Surrogate-model predictions

## cubic CoAl(110)/delafossite PtCoO2(01-12) junction
surrogate r²SCAN+rVV10 results
separation work: 3 J/m²

## orthorhombic TlAgTe(001)/trigonal BaMg2Sb2(10-11) junction
surrogate r²SCAN+rVV10 results
separation work: 0.7 J/m²

## Pm-3m Cu3Au(110) on P-4m2 Si3Ge(112) [diamond structure (110)]
surrogate r²SCAN+rVV10 results
remark: this method failed a lab check: work of separation
separation work: 2.6 J/m²

## cubic LaSb(100)/kesterite-type Cu2ZnSnS4(100) junction
surrogate r²SCAN+rVV10 results
remark: this method failed a lab check: work of separation
separation work: 1 J/m²

## Cmce LaOS(110) on Cmc21 BaZnF4(110)
surrogate r²SCAN+rVV10 results
separation work: 1.6 J/m²

## R-3c LaCuO3(11-20) on R-3m NaInS2(10-14)
surrogate r²SCAN+rVV10 results
remark: this method failed a lab check: work of separation
separation work: 0.7 J/m²

## cubic TbHg(111)/cubic PbTe(110) junction
surrogate r²SCAN+rVV10 results
remark: this method failed a lab check: work of separation
separation work: 1.8 J/m²

## tetragonal WSi2(110)/hexagonal MoC(11-20) junction
surrogate r²SCAN+rVV10 results
separation work: 3.8 J/m²

## body-centered cubic Li(100)/hexagonal ScAl3C3(10-12) junction
surrogate r²SCAN+rVV10 results
remark: this method failed a lab check: work of separation
separation work: 1.9 J/m²

## cubic TiIr3(100)/cubic Mo3Ge(100) junction
surrogate r²SCAN+rVV10 results
separation work: 4.9 J/m²

## hexagonal AuSn(10-11)/cubic BaZrO3(100) junction
surrogate r²SCAN+rVV10 results
remark: this method failed a lab check: work of separation
separation work: 0.9 J/m²

## Fm-3m Mg2Sn(111) on R-3m RbLuSe2(0001)
surrogate r²SCAN+rVV10 results
separation work: 0.2 J/m²

## hexagonal Zn(0001)/rhombohedral RbHoS2(10-14) junction
surrogate r²SCAN+rVV10 results
remark: this method failed a lab check: work of separation
separation work: 0.7 J/m²

## cubic Ca(100)/trigonal Mg3Sb2(0001) junction
surrogate r²SCAN+rVV10 results
remark: this method failed a lab check: work of separation
separation work: 1.4 J/m²

## hexagonal Ti2GaC(0001)/tetragonal Ir3Si(101) junction
surrogate r²SCAN+rVV10 results
separation work: 6.2 J/m²

## orthorhombic IrSi(101)/tetragonal Hf2Ge(101) junction
surrogate r²SCAN+rVV10 results
separation work: 3.6 J/m²

## hexagonal Hf(0001)/hexagonal NdGa2(10-12) junction
surrogate r²SCAN+rVV10 results
separation work: 2.8 J/m²

## rhombohedral RbNdSe2(0001)/monoclinic BiO2(111) junction
surrogate r²SCAN+rVV10 results
separation work: 0.6 J/m²

## body-centered cubic Mo(110)/rhombohedral KNdS2(10-14) junction
surrogate r²SCAN+rVV10 results
remark: this method failed a lab check: work of separation
separation work: 1.4 J/m²

## orthorhombic V3B4(001)/cubic RbF(100) junction
surrogate r²SCAN+rVV10 results
remark: this method failed a lab check: work of separation
separation work: 0.5 J/m²

## tetragonal BaO2(001)/tetragonal Cu2HgSiTe4(001) junction
surrogate r²SCAN+rVV10 results
separation work: 0.4 J/m²

## tetragonal BaS3(001)/rhombohedral NaHF2(01-12) junction
surrogate r²SCAN+rVV10 results
separation work: 0.3 J/m²

## tetragonal V3B2(201)/Pu2C3-type Y2C3(110) junction
surrogate r²SCAN+rVV10 results
separation work: 2.9 J/m²

## rhombohedral Pt2Te3(0001)/PbFCl-type LaSF(001) junction
surrogate r²SCAN+rVV10 results
remark: this method failed a lab check: work of separation
separation work: 0.3 J/m²